Values estimated by a neural network for real and hypothetical materials

With ML-DD-r2SCANH with spin-orbit coupling, we obtain for La2 O13 P4 in C2221 a predicted energy gap of 9.77 eV.